Surrogate-model predictions

ML-estimated HSE06 gives the P-on-Ge substitution next to C substituting for Ge in SiGe, ordered as zinc blende (the real alloy is random) a E_B (neutral) of -0.05 eV. estimated HSE06 gives a nearest-neighbor pair of an extra, interstitial C atom and substitutional Zn on the Ga sublattice in wurtzite GaN a binding energy for all-neutral constituents of 2.7 eV. ML-HSE06 gives substitutional Te on the Si site and interstitial Be side by side in diamond cubic Si [Fd-3m] a charge-neutral pair binding energy of 0.77 eV. surrogate HSE06 gives a nearest-neighbor pair of zirconium replacing a silicon atom and arsenic substituting for nitrogen in β-Si3N4 a binding energy when E_F lies at the valence band's top of 1.46 eV. surrogate HSE06 predicts that Mg occupying one Cu site as a nearest neighbour of a single C atom replacing O in Cu2O [Pn-3m] has a neutral complex dissociation energy of 1.73 eV. ML-predicted HSE06 gives the nearest-neighbour pair of a single As atom replacing Ga and In on the Ga sublattice in zinc-blende GaAs [F-43m] a binding energy of the pair in charge state 0 of 0.08 eV. estimated HSE06 predicts that As on Al's site next to Ga on Al's site in w-AlN has a binding energy evaluated at mid-gap of 0.01 eV. estimated HSE06 gives the Zn_Al-Zn_Al complex in zinc-blende AlAs a binding energy for Zn_Al(-1) + Zn_Al(-1) + h⁺ → Zn_Al–Zn_Al(-1) of -0.09 eV. surrogate HSE06 gives O substituting for S immediately neighbouring Na at a site normally held by Zn in zinc-blende ZnS a pair binding energy for a Fermi level at mid-gap of 0.79 eV. ML-predicted HSE06 predicts that a nearest-neighbor pair of a H atom at an interstitial site and Se substituting for O in wurtzite ZnO has a binding energy with the Fermi level at mid-gap of 0.09 eV. ML-HSE06 predicts that an interstitial Fe atom and substitutional Ga on the Ti site side by side in anatase TiO2 has a binding energy when E_F lies at the conduction band's bottom of 0.28 eV. ML-estimated HSE06 gives interstitial N next to interstitial vanadium (V, which isn't a vacancy) in beta-Ga2O3 [C2/m] an E_bind for (N_i–vanadium_i)^{+1} formed from N_i^{-1} + vanadium_i^{+2} (positive if bound) of 1.92 eV.